Calculated results with some random noise added

- beta-Si3N4, complex formed by carbon substituting for nitrogen and phosphorus substituting for silicon (CN–PSi): approximate HSE (remark: some electrons of C_N–P_Si(-4) may be the host's own; C_N–P_Si(-4) may not be converged; some electrons of P_Si(-3) may be the host's own) binding energy (positive if they attract) (Fermi level at the conduction band's bottom) -0.98 eV
- quartz-type GeO2, complex formed by aluminum substituting for germanium and nitrogen substituting for oxygen (AlGe–NO): approximate HSE binding energy (positive if they attract) (between neutral defects) 1.19 eV
- ordered Si0.5Ge0.5 (F-43m, No. 216), interstitial oxygen (O_{i}) diffusion, ordered zinc-blende, q = 0: approximate HSE (remark: The final single points moved r2SCAN's barrier by -0.16 eV, so it depends on the k-points, or on which electronic state a run finds) migration barrier (in all three dimensions) 2.3 eV
- cubic CaF2, complex formed by sodium substituting for calcium and sodium substituting for calcium (NaCa–NaCa): approximate HSE transition level above valence band (-1/-2) 2.22 eV
- ZnO, interstitial palladium (Pd_{i}) diffusion, q = +1, unpaired electrons: 1: approximate r²SCAN migration barrier (within the (0 0 1) plane) 0.76 eV
- hafnon (HfSiO4), complex formed by lanthanum substituting for hafnium and an interstitial hydrogen atom (La_{Hf}–H_{i}): approximate HSE binding energy (positive if they attract) (between neutral defects) 6.27 eV
- AlN, complex formed by germanium substituting for aluminum and a nitrogen vacancy (GeAl–VN): approximate HSE transition level above valence band (+3/+2) 0.17 eV
- C (Fd-3m, No. 227), complex formed by a boron substitutional and an interstitial hydrogen atom (B_{C}–H_{i}): approximate HSE binding energy (positive if they attract) (between neutral defects) 4.06 eV
- TiO2 (I41/amd, No. 141), interstitial helium (He_{i}) diffusion, anatase, q = 0: approximate r²SCAN migration barrier (in all three dimensions) 0.45 eV
- BN (P63/mmc, No. 194), interstitial carbon (C_{i}) diffusion, hexagonal, q = 0, unpaired electrons: 2: approximate HSE migration barrier (within the (0 0 1) plane) 0.88 eV
- m-ZrO2, complex formed by germanium substituting for zirconium and germanium substituting for zirconium (GeZr–GeZr): approximate HSE binding energy (positive if they attract) (Fermi level at mid-gap) 0.66 eV
- 2H-WSe2 (P63/mmc, No. 194), titanium substituting for tungsten (TiW): approximate HSE transition level above valence band (-1/-2) 0.73 eV
- alpha-Al2O3, complex formed by chlorine substituting for oxygen and an aluminum vacancy (ClO–VAl): approximate HSE (remark: Cl_O–v_Al can rearrange into a lower defect; v_Al can rearrange into a lower defect) binding energy (positive if they attract) (Cl_O(+1) + v_Al(0) → Cl_O–v_Al(+1)) 3.13 eV
- monoclinic HfO2 (P21/c), Zr on Hf's site next to a vacancy of O: approximate HSE binding energy (positive if they attract) (between neutral defects) -0.15 eV
- SiC (F-43m, No. 216), V_{Si}-mediated Al_{Si} diffusion, 3C, q = -1: approximate r²SCAN (remark: The program warned of excitonic_instability at the lowest form or on the highest hop, so an electronic state may not be the lowest; At the highest saddle the closed shell isn't the lowest electronic state; If the spin changes on the way, to 2 unpaired electrons, the barrier in r2SCAN could be as low as 4.79 eV; If the spin changes on the way, to 2 unpaired electrons, the barrier in HSE06 could be as low as 5.42 eV) migration barrier (in all three dimensions) 5.24 eV
- zinc-blende GaP (F-43m), Cd on Ga's site next to Mg on Ga's site: approximate HSE binding energy (positive if they attract) (Cd_Ga(-1) + Mg_Ga(-1) + h⁺ → Cd_Ga–Mg_Ga(-1)) 0.39 eV